SiO2 (space group Pa-3), (100) surface; ML-DFT (r2SCAN); energy of occupied surface states above the valence band maximum 0.70 eV
BiErO3 (space group R3c), (11-20) surface; ML-DFT (r2SCAN); energy of occupied surface states above the valence band maximum 0.426 eV
lanthanum bismuth oxide LaBiO3 (space group P21/m), (001) surface plane; ML-DFT (r2SCAN); energy of occupied surface states above the valence band maximum 0.169 eV
potassium ruthenium oxide K2RuO4 (space group Pnma), (101) surface plane; ML-DFT (r2SCAN); energy of occupied surface states above the valence band maximum 0.533 eV
As2S8Zn3 (space group P-4n2), (100) surface plane; ML-DFT (r2SCAN); energy of occupied surface states above the valence band maximum 0.390 eV
AgGaGeSe4 (space group I-4), (101) surface plane; ML-r²SCAN+rVV10; energy of occupied surface states above the valence band maximum 0.251 eV
ZnPdH6 (space group R-3), (01-12) surface; ML-r²SCAN+U; energy of occupied surface states above the valence band maximum 0.155 eV
strontium ruthenium fluoride SrRuF6 (space group P-1), (2-21) surface plane; ML-DFT (r2SCAN); energy of occupied surface states above the valence band maximum 0.235 eV
Ba2Th2GeS2O6 (space group P21), (10-3) surface; ML-DFT (r2SCAN); energy of occupied surface states above the valence band maximum 0.379 eV
tungsten oxide WO3 (space group P21/c), (10-2) surface plane; ML-DFT (r2SCAN); energy of occupied surface states above the valence band maximum 0.199 eV
Sc2Se2(SiN2) (space group P-3m1), (0001) surface; ML-DFT (r2SCAN); energy of occupied surface states above the valence band maximum 0.142 eV
Ti4H6Mn2O6 (space group P21/c), (100) surface; ML-r²SCAN+U+rVV10; energy of occupied surface states above the valence band maximum 0.171 eV
Mg4Bi2As2WO15 (space group Cmcm), (112) surface; ML-DFT (r2SCAN); energy of occupied surface states above the valence band maximum 0.548 eV
dysprosium molybdenum oxide DyMoO4 (space group Pbcn), (011) surface plane; ML-r²SCAN+U; energy of occupied surface states above the valence band maximum 0.299 eV
cobalt chromium oxide CoCr2O4 (space group Fd-3m), (100) surface plane; ML-r²SCAN+U; energy of occupied surface states above the valence band maximum 0.375 eV
ordered Mg0.25Zn0.75Te (space group P-1), (01-1) surface plane; ML-r²SCAN+rVV10; energy of occupied surface states above the valence band maximum 0.233 eV